A fitted model's guesses for real and hypothetical materials (not simulated directly).

ML-DFT-r2SCAN gives the (10-10) Rb6CaO4 surface (P6_3mc) a surface energy of 0.28 J m⁻². ML-DFT-r2SCAN gives the (210) In4Si3P3N13 surface (P-43n) a surface energy of 1.81 J m⁻². ML-DFT-r2SCAN predicts that the (10-11) Ti6Ga2C surface (P-3m1) has a surface energy of 2.11 J m⁻². ML-DFT-r2SCAN predicts that the (001) Ca3AlAs3 surface (Pnma) has a surface energy of 0.62 J m⁻². ML-r2SCAN+rVV10 predicts that the (112) BaSc surface (P4/mmm) has a surface energy of 0.54 J m⁻². ML-DFT-r2SCAN gives the (21-30) SrGaSbO surface (P6_3mc) a surface energy of 0.65 J m⁻². ML-DFT-r2SCAN gives the (10-10) Mg4BeTe5 surface (P3m1) a surface energy of 0.32 J m⁻². ML-r2SCAN+rVV10 gives the (102) K3ZnCl5 surface (I4/mcm) a surface energy of 0.31 J m⁻².